According to an ML model of the study of adsorption in HSE06 (starting from r²SCAN+rVV10's structures), a (1 0 1) slab of monoclinic Co18Ni14IrZn11 in P2/m has a ΔE_S* (HSE06) of -2.11 eV.
At the ML-RPBE level, a (1 1 0) slab of tetragonal Zr2Co2In in P4/mbm shows an E_ads of CH3 (RPBE) of 0.24 eV.
At the ML-RPBE level, a (1 1 0) slab of orthorhombic MnCoP2 in Pmc21 shows a ΔE_N (RPBE) of 0.51 eV.
According to ML-RPBE, the (001) surface of Pt3Sb in C2/m has an E_ads of CO (RPBE) of -1.23 eV.